Machine-learning estimates, not calculations

## monoclinic HfO2, nearest-neighbor pair of a Cu_i interstitial and a Ti_Hf substitution
ML-predicted HSE06 results
energy lowering upon pairing, Ti_Hf(-1) + Cu_i(+1) → Ti_Hf–Cu_i(0): 0.8 eV